Estimated by a model fitted to DFT

[ML-estimated r2SCAN+rVV10] tetragonal MnF2 (110)/zircon-type TbVO4 (100) stack: W_sep = 0.85 J m⁻²
[ML-estimated r2SCAN+rVV10] Fm-3m PbS(110) on R-3m RbErO2(10-14): W_sep = 0.63 J m⁻²
[ML-estimated r2SCAN+rVV10] L21 Co2FeAl (110)/rhombohedral CuGaO2 (01-12) stack (remark: this method failed a lab check: work of separation): W_sep = 1.68 J m⁻²
[ML-estimated r2SCAN+rVV10] tetragonal Sn (110)/orthorhombic ZrGeTe4 (010) stack (remark: this method failed a lab check: work of separation): W_sep = 0.32 J m⁻²
[ML-estimated r2SCAN+rVV10] P6/mmm AlB2(0001) on Fm-3m K2Pt(111) (remark: this method failed a lab check: work of separation): W_sep = 0.8 J m⁻²
[ML-estimated r2SCAN+rVV10] cubic Laves phase YNi2 (100)/cubic antiperovskite K3AuO (110) stack (remark: this method failed a lab check: work of separation): W_sep = 1.69 J m⁻²
[ML-estimated r2SCAN+rVV10] rhombohedral Sb2Te3 (0001)/hexagonal BN (0001) stack: W_sep = 0.27 J m⁻²
[ML-estimated r2SCAN+rVV10] Pm-3m BaSnO3(110) on F-43m BAs(110): W_sep = 2.2 J m⁻²
[ML-estimated r2SCAN+rVV10] tetragonal Sr4P2O (110)/wurtzite-stannite Cu2MgSiSe4 (010) stack: W_sep = 0.56 J m⁻²
[ML-estimated r2SCAN+rVV10] monoclinic InNbO4 (110)/trigonal SiO2 (10-10) stack: W_sep = 1.83 J m⁻²
[ML-estimated r2SCAN+rVV10] Tl (0001)–rhombohedral trifluoride-structured AlF3 (01−12) interface (remark: this method failed a lab check: a work of adhesion's change between two substrates): W_sep = 0.31 J m⁻²
[ML-estimated r2SCAN+rVV10] cubic LaNi2 (100)/monoclinic LuNbO4 (010) stack (remark: this method failed a lab check: work of separation): W_sep = 1.38 J m⁻²